Compound & Symmetry & Theory & Cohesive energy [eV/atom] \\
\hline
AgZn3InS5 & C2221 & ML-r²SCAN & 3.23 \\
YCa$_{4}$ & I4/m, no. 87 & ML-r²SCAN & 2.41 \\
Zr$_{7}$C$_{2}$ & P3, no. 143 & ML-r²SCAN & 6.54 \\
CePd2Zn9 & I41/amd, no. 141 & ML-r²SCAN & 2.49 \\
ScUW$_{3}$C$_{5}$ & Pmma, no. 51 & ML-r²SCAN & 7.54 \\
HfTi4N5 & R-3m & ML-r²SCAN & 6.82 \\
Ba3Mg3AuZn2 & Imm2 & ML-r²SCAN & 2.19 \\
Sb$_{2}$Sn$_{2}$O$_{5}$ & Pnma, no. 62 & ML-r2SCAN+rVV10 & 4.44 \\
LiHgSbTe3 & I-4 & ML-r2SCAN+rVV10 & 2.42 \\
Li2MgY2Te5 & P3m1 & ML-r2SCAN+rVV10 & 4.04 \\
K2MgSnSi4O12 & P2/c & ML-r²SCAN & 5.74 \\
Ag2Be9Se10 & P-4m2 & ML-r²SCAN & 3.86 \\